Surrogate-model predictions (not calculations):

hexagonal SrAu2In intermetallic [P6_3/mmc], point defect V_Sr[0], Sr-rich chemical potentials
functional: ML-DFT-r2SCAN
defect formation energy: 3.10 eV

TiS2(0001) (P-3m1)/C(110) (Fd-3m) stack
functional: ML-r²SCAN+rVV10 with HSE06 band edges
valence offset (film less substrate): 1.52 eV

rhombohedral Bi [R-3m], Ta as a dilute alloying solute
functional: ML-r²SCAN+rVV10
heat of solution from its element: 3.18 eV

Ag4HgGe2S7 [Cc], Ga on Ge's site
functional: ML-r²SCAN with HSE06 band edges
remark: further charges may be stable
transition level above valence band (0/-1): 0.10 eV

HoCuSn [P63/mmc]
functional: ML-DFT-HSE06
remark: 4f levels left out
predicted band gap: 0.00 eV

stack of two Nb2AgSe4 monolayers
functional: ML-r²SCAN+rVV10
remark: this method failed a lab check
work of separation: 0.413 J/m²

RhSn on 4H-SiC(0001)
functional: ML-DFT-r2SCAN
interface energy: 1.34 J/m²

triclinic cobalt aluminum fluoride (CoAlF6) [P-1]
functional: ML-r²SCAN+U and HSE06
static permittivity: 6.33

melt-quenched amorphous Al0.58Na0.23B0.19O1.27
functional: ML-r²SCAN+rVV10
remark: a learned potential made the glass
formation energy: -2.92 eV/atom

triclinic indium aluminum oxide (InAl3O6) [P-1], (01-1) face
functional: ML-DFT-r2SCAN
surface energy: 1.07 J/m²

melt-quenched amorphous tantalum silicon strontium yttrium oxynitride (Ta0.47Si0.41Sr0.08Y0.04O1.688N0.298)
functional: an ML model of a learned potential
density: 5.21 g/cm³

melt-quenched amorphous Se0.72Ge0.22Si0.06
functional: ML-r²SCAN+D3
remark: a learned potential made the glass
formation energy: -0.19 eV/atom

tetragonal Zn2SnSiAs4 [I-4]
functional: ML-DFT-r2SCAN
mean lattice thermal conductivity with one isotope of each element at 300 K by the Boltzmann equation in r2SCAN: 16.0 W/(m K)

tetragonal strontium bismuth oxide (SrBi2O4) [I4/mmm]
functional: ML-DFT-r2SCAN
electronic permittivity: 6.09

cubic Ti7VAu8 intermetallic [Fm-3m], point defect v_V[0], V-rich chemical potentials
functional: ML-DFT-r2SCAN
defect formation energy: 1.19 eV

monoclinic mercury vanadium selenide (HgV2Se4) [C2/m], (101) face
functional: ML-r²SCAN+rVV10
surface energy: 0.33 J/m²

CaSc4Pd3 [P21/c], (011) surface
functional: ML-DFT-r2SCAN
adsorption energy of NH3 by r2SCAN: -1.06 eV

melt-quenched amorphous indium boron hafnium oxynitride (In0.62B0.29Hf0.09O1.067N0.319)
functional: ML-r²SCAN with HSE06's shift
remark: a learned potential made the glass; this method failed a lab check
predicted Tauc gap: 2.64 eV

orthorhombic barium beryllium fluoride (BaBeF4) [Cmcm], (100) face
functional: ML-DFT-r2SCAN
ionization potential: 8.06 eV

orthorhombic cesium platinum sulfide (Cs2Pt3S4) [Fmmm]
functional: ML-DFT-r2SCAN
electronic permittivity by r2SCAN: 5.80

tetragonal calcium cadmium zinc oxide (CaCdZn2O4) [I-42m], at a temperature of 300 K
functional: ML-DFT-r2SCAN
isotopically pure lattice thermal conductivity: 9.9 W/(m K)

MnSe(100) (Fm-3m)/InSe(0001) (R3m) stack
functional: ML-r²SCAN+rVV10 with HSE06 band edges
valence offset (film less substrate): 0.90 eV

Be3Ir–amorphous ZrO2 interface, with 2 interfacial O atoms per nm²
functional: ML-DFT-r2SCAN
remark: a learned potential made the glass; this method failed a lab check
effective work function: 3.73 eV

orthorhombic Cs2MgCd7Te8S(110) surface [Ibam]
functional: ML-r²SCAN+rVV10
surface energy: 0.36 J/m²

amorphous W55La31Ti14 oxide
functional: ML-r²SCAN+rVV10
remark: a learned potential made the glass
density: 5.91 g/cm³

tetragonal KNaWO2F4(110) surface [P4/nmm], from the bulk band edges
functional: ML-DFT-r2SCAN
ionization potential: 6.94 eV

MnRh4Zn3 [Pmmm], (001) surface
functional: ML-DFT-r2SCAN
work function: 4.53 eV

monoclinic Cs2NiAtO6 [C2/m]
functional: ML-r²SCAN+U
bulk modulus: 32.9 GPa

trigonal Ta3OI7 [P3m1]
functional: ML-r²SCAN+rVV10
hole mass: 4.2 m_e

hexagonal titanium rhenium carbide (Ti2Re3C3) [P6_3/mmc], (0001) face
functional: ML-RPBE
adsorption energy of H by RPBE: -0.74 eV

Ga3V on amorphous HfO2
functional: ML-DFT-r2SCAN
remark: a learned potential made the glass; this method failed a lab check
effective work function: 3.91 eV

LuAlSeO6 [P312], (10-11) surface
functional: ML-DFT-r2SCAN
surface energy: 1.35 J/m²